Ba3NbSi6Pd5Pt7 [P-3m1] was studied in ML-r2SCAN (remark: probably metallic, and in good metals electrons carry most of the heat), where its minimum lattice thermal conductivity equals 0.592 W/(m K).